Estimates for ideal, clean interfaces

Within ML-predicted r2SCAN+rVV10, Hf3Si2(100) [P4/mbm]/MnF2(100) [P42/mnm] (remark: this method failed a lab check: work of separation) is found to have a work of separation of 2.2 J/m².
TaSi2(10-10) [P6422]/PdS(101) [P42/m] was studied in ML-predicted r2SCAN+rVV10 (remark: this method failed a lab check: work of separation), where its work of separation equals 2.8 J/m².
Within ML-predicted r2SCAN+rVV10, ScB12(100) [Fm-3m]/WP2(010) [Cmc21] is found to have a work of separation of 1.9 J/m².
ScAs(100) [Fm-3m]/BaMoO4(001) [I41/a] was studied in ML-predicted r2SCAN+rVV10 (remark: this method failed a lab check: work of separation), where its work of separation equals 1.2 J/m².
Within ML-predicted r2SCAN+rVV10, CuInS2(110) [I-42d]/AlInP2(100) [P-4m2] [zincblende (110)] is found to have a work of separation of 1.7 J/m².
Within ML-predicted r2SCAN+rVV10, BaF2(110) [Fm-3m]/LiCl(100) [Fm-3m] is found to have a work of separation of 0.5 J/m².
R-3m SmSI(0001) on R-3m BaSiF6(11-20) was studied in ML-predicted r2SCAN+rVV10, where its work of separation equals 0.2 J/m².
Within ML-predicted r2SCAN+rVV10, NbRh3(110) [Pm-3m]/Bi2OS2(001) [P4/nmm] (remark: this method failed a lab check: work of separation) is found to have a work of separation of 2.4 J/m².
Within ML-predicted r2SCAN+rVV10, P63/mmc Dy(0001) on Pca21 ZrO2(100) (remark: this method failed a lab check: work of separation) is found to have a work of separation of 2.3 J/m².
Pnma PtSi(011) on I4/mmm MoSi2(101) was studied in ML-predicted r2SCAN+rVV10, where its work of separation equals 2.7 J/m².
Within ML-predicted r2SCAN+rVV10, PtSn(10-10) [P63/mmc]/Sr3Sn2O7(100) [Cmcm] (remark: this method failed a lab check: work of separation) is found to have a work of separation of 1.2 J/m².
Within ML-predicted r2SCAN+rVV10, Sr2B2O5(001) [P21/c]/InF3(10-14) [R-3c] is found to have a work of separation of 2.1 J/m².